Approximate values from a learned model (not simulated directly):

When SiO2-CaO-B2O3-La2O3 glass (41.1 mol% CaO, 6.1 mol% B2O3 and 5 mol% La2O3, balance SiO2) is calculated with ML-r²SCAN+rVV10 (remark: a learned potential made the glass), the E_form is -3.20 eV/atom. We ran ML-r²SCAN+rVV10 on amorphous Zr79Zn21 oxide (remark: a learned potential made the glass) and found that its E_form is -3.35 eV/atom.